Compound; Symmetry; Method; Remark; Result
monoclinic CsThReN4; P2_1/m, no. 11; ML-HSE06 hybrid DFT; -; predicted SOC-corrected minimum direct gap 3.47 eV
amorphous SiAlLaOxNy (Si:Al:La = 36:34:30, O:N = 83:17); -; ML-r2SCAN+rVV10; a learned potential made the glass; ⟨CN_cation⟩ 5.01
La3Zn2Sn; Cmmm; ML-r2SCAN meta-GGA; -; volume-specific absorption cross-section σ_abs/V of a small sphere in H₂O (400–700 nm) 17.9 μm²/μm³
monoclinic Rb3AgSn2Te4; P2_1, no. 4; ML-r2SCAN meta-GGA; -; volume 40.0 Å³ per atom